Predictions of a model fitted to DFT for real and hypothetical materials (not simulated directly).

ML-r2SCAN+rVV10 run on monoclinic Cu2GeSe3(010) grown on cubic Si(100) (remark: this method failed a lab check) finished: work per unit area to separate the interface into two free surfaces = 1.60 J m-2
ML-r2SCAN+rVV10 with HSE06 band edges run on cubic Fe(110)/orthorhombic perovskite NdScO3(001) interface (remark: this method failed a lab check; 4f levels left out) finished: n-type Schottky barrier height = 2.17 eV
ML-GGA-PBEsol run on Cr2IrC (R3m, No. 160), (10-14) surface finished: work function = 4.64 eV
ML-r2SCAN meta-GGA run on MoNi2In4 (Pnma, No. 62) finished: shear elastic modulus = 50 GPa
ML-r2SCAN+rVV10 run on LaDy3Mg2O8 (Cmce) finished: shear elastic modulus = 82 GPa
ML-r2SCAN meta-GGA run on Hg2ZnSeS2 (Cmc2_1, No. 36), (110) surface finished: VBM depth below vacuum = 5.86 eV
ML-r2SCAN meta-GGA run on Ca6CoCu2Ge6Rh3 (R3m, No. 160) finished: plasma energy = 3.05 eV
ML-r2SCAN meta-GGA run on Cu3Mg2 (P6/mmm, No. 191) finished: enthalpy of formation = -0.06 eV atom⁻¹
ML-r2SCAN meta-GGA run on RuB2 on ZnSe(001) finished: specific interface energy γ_i = 1.82 J m-2
ML-r2SCAN meta-GGA run on a-HfSiO4 with a LaV overlayer (remark: a learned potential made the glass; this method failed a lab check) finished: WF_eff = 3.68 eV
ML-r2SCAN meta-GGA run on ScAl3Ge3 (R-3, No. 148), (11-26) surface finished: work function = 4.21 eV
ML-r2SCAN meta-GGA run on K25Si2Ge3H5S10O15 (P1) finished: hole effective mass m_p* = 22.8 m_0